Rough figures, taken from calculations and perturbed at random

## α-alumina, pair made of Y on the Al site and Ge on the Al site
approximate HSE results
complex binding energy for (Ge_Al-Y_Al)⁻¹ from Ge_Al⁻¹ + Y_Al⁰ (positive if bound): 0.08 eV

## polar orthorhombic hafnium oxide (Pca2_1), pair made of N on the O site and Al on the Hf site
approximate HSE results
complex binding energy for neutral pair from neutral constituents (positive if bound): 1.23 eV

## α-quartz silica (P3_221), pair made of P on the Si site and Ge on the Si site
approximate HSE results
complex binding energy for (Ge_Si-P_Si)⁺¹ from Ge_Si⁰ + P_Si⁺¹ (positive if bound): 0.4 eV

## baddeleyite (zirconia), pair made of a F interstitial defect and Ga on the Zr site
approximate HSE results
remark: the host may rearrange around F_i(0); F_i can rearrange into a lower defect
complex binding energy for neutral pair from neutral constituents (positive if bound): 2.98 eV